ML-r2SCAN gives Cs₆Ca₂Ag₁₀Pt (R3m) a heat of formation of -0.07 eV/atom.